{"formula": "triclinic Sr3Ho21Co7GeO43", "sg": "No. 2", "xc": "ML-DFT-r2SCAN", "remark": "without LO-TO splitting", "ω_max(Γ) [1/cm]": 669}
{"formula": "tetragonal Ca5Ag2N4", "sg": "No. 130", "xc": "ML-DFT-r2SCAN", "mean linear CTE at 300 K [ppm/°C]": 11.1}
{"formula": "HfMnSi2", "sg": "P4/mmm", "case": "(111) surface", "xc": "ML-RPBE", "carbon adsorption energy calculated with the RPBE functional [eV]": 2.20}
{"formula": "Ni3SrCd2", "sg": "I41/amd", "xc": "ML-r2SCAN, quasi-harmonic to first order", "mean linear thermal expansion coefficient at 300 K from r2SCAN [ppm/°C]": 15.4}
{"formula": "a-Hf0.61Zn0.33Ge0.06O1.67", "xc": "ML-r2SCAN+rVV10", "remark": "a learned potential made the glass", "energy of formation [eV atom⁻¹]": -3.05}
{"formula": "monoclinic RbCoPO4", "sg": "No. 14", "xc": "ML-r2SCAN+U", "hole effective mass mp* [m_0]": 21.8}
{"formula": "Hg0.125Zn0.5Cd0.375S/GaAs0.8125P0.1875 on GaAs(001)", "xc": "ML-HSE06+SOC", "remark": "this method failed a lab check", "valence band lineup (Hg0.125Zn0.5Cd0.375S measured from GaAs0.8125P0.1875) [eV]": -1.26}
{"formula": "orthorhombic BaZnF4(010) on top of rhombohedral MgPdF6(01-12)", "xc": "ML-r2SCAN+rVV10", "remark": "this method failed a lab check", "work of separation [J m-2]": 0.47}